# ML estimates for possibly hypothetical materials

With ML-r2SCAN+rVV10, without spin-orbit coupling, over all directions, we obtain for SrCaTe2 (R-3m, no. 166) an electron band mass of 0.4 m_0.

Calculations on Ba2MnZrTe5 (Cmc21, no. 36) with ML-r2SCAN+rVV10 yield a hole effective mass of 1.3 m_0.

With ML-HSE06 + SOC, we obtain for the Ga0.5In0.5P/Mg0.1875Cd0.8125Te heterojunction grown on Zn0.125Cd0.875Te(001) (remark: this method failed a lab check) a conduction band offset E_c(Cd0.8125Mg0.1875Te) − E_c(In0.5Ga0.5P) of 0.9 eV.

With ML-hybrid DFT (HSE06), we obtain for Li3Y3HfS8 (R-3m, no. 166) an estimated VBM–CBM gap of 2.6 eV.